The following values are all machine-learning estimates of the named functional's results, rather than calculations or measurements. Some random noise has been added.

Note on ML WS2 with the Mg-on-W substitution sitting right next to a single In atom replacing W (remark: all defects neutral): defect-pair binding energy with ML-predicted HSE06 hybrid DFT is 1.18 eV.
Estimated binding energy for neutral defects (positive if bound) for a Na–Co defect pair (Na_i–Co_i) in zincblende Si0.5Ge0.5 (ordered mixed crystal) (ML-predicted HSE06 hybrid DFT): 0.73 eV.
ML-predicted r2SCAN meta-GGA segregation energy (energy change on moving the dopant from inside the semiconductor to its most stable interface site) for substitutional Te where Y meets Ge (100) (remark: an idealized interface): about -3.2 eV.
For the Au-Bi pair (Au_{i}–Bi_{O}) in zircon (ZrSiO4), the Eb (energy cost of separating the pair) for neutral defects expected from ML-predicted HSE06 hybrid DFT is 1.59 eV.
Estimated separation energy per unit area (after relaxation, impurity kept on the side that minimizes the energy) for RuAl (110) bonded to TiC (001) with H at 8.0 atoms per nm² in between (remark: this method has passed no lab check, and failed one on pairs that react) (ML-predicted r2SCAN+rVV10): about 1.7 J m-2.
Within the ML-predicted HSE06 hybrid DFT approximation, the interstitial binding energy (relative to the existing neutral cluster and a distant neutral interstitial, positive if bound) for diamond cubic Si (Fd-3m) containing a single Li interstitial attached to a vacancy with three In on neighbouring lattice sites takes the value 1.05 eV.
For the work of separation for Pt (111) on Ni2B (101) with Cl at a dose of 1.4e15 cm^-2 trapped beneath the film (remark: this method has passed no lab check, and failed one on pairs that react), the ML-predicted r2SCAN+rVV10 value is 1.80 J m-2.
In the ML-predicted r2SCAN meta-GGA description of the Mo3Ge (A15)/Si (110) interface with a single In atom replacing Si (remark: an idealized interface), the interfacial segregation energy (energy at the preferred interface site, taking the semiconductor interior as zero) is -1.3 eV.
Based on ML-predicted HSE06 hybrid DFT, the binding energy of the added interstitial for the complex formed when the Al interstitial joins a dopant-vacancy complex of composition N3V in diamond-cubic germanium (remark: all defects neutral) is estimated at about 4.3 eV.
When MoC (10-10) coated with Pd (111), with Cl at a dose of 8.6e14 cm^-2 at the boundary (remark: this method has passed no lab check, and failed one on pairs that react) is treated with ML-predicted r2SCAN+rVV10, the relaxed film-substrate work of separation is 0.8 J m-2.
The value we adopt for the ML-predicted r2SCAN+rVV10 work of separation after relaxation of LaGaO3 (100) covered first with 8.6 atoms/nm² of N and then with Cu (111) (remark: this method failed a lab check: a work of adhesion's change between two substrates) is about 0.3 J m-2.
ML-predicted HSE06 hybrid DFT | a F-for-Si substitution next to a N-for-Si substitution in zinc-blende Si0.5Ge0.5 (alloy in an ordered configuration) | E_bind (neutral defects, > 0 is attractive) | 1.1 eV
System: a pair made of a substitutional Zr impurity at the Ge site and interstitial Mn in rutile germanium(IV) oxide (P4₂/mnm); functional: ML-predicted HSE06 hybrid DFT; binding energy E_b (positive if bound) for neutral defects: 1.1 eV.
System: an extra Ru atom between lattice sites at the junction of CuAl2 and Si (100) (remark: an idealized interface); functional: ML-predicted r2SCAN meta-GGA; interface segregation energy (lowest-energy interface site minus semiconductor bulk site): -2.9 eV.
Checked the ML-predicted r2SCAN+rVV10 work of separation (relaxed separated slabs minus the joined interface, per unit area, with the impurity on its preferred side) for the Co (0001)-on-VB (111) interface carrying 8.6e14 atoms/cm² of N (remark: this method has passed no lab check, and failed one on pairs that react) and got 3.08 J m-2.
Note that the ML-predicted r2SCAN meta-GGA segregation energy per atom (most stable interface position minus a position inside the semiconductor) for interstitial Cr sitting between the LaGe (relaxed from COD 7222537) film and the SiGe (110) surface (remark: an idealized interface) is -1.4 eV.
For the complex binding energy (neutral pair from neutral constituents, positive = bound) of Cr on N's site next to interstitial Nb in Si2N2O (Cmc21), ML-predicted HSE06 hybrid DFT yields about 3.5 eV.
ML-predicted HSE06 hybrid DFT puts the binding energy (positive if they attract) (between neutral defects) for a complex of a Li-for-Si substitution and a Ru interstitial (Li_Si–Ru_i) in zinc blende SiGe (long-range-ordered alloy) at 2.3 eV.
